# Predictions of a model fitted to DFT for materials that may not exist

Calculations on MgInSiN3 (P61) with ML-DFT (r2SCAN) yield a shear modulus of 87 GPa.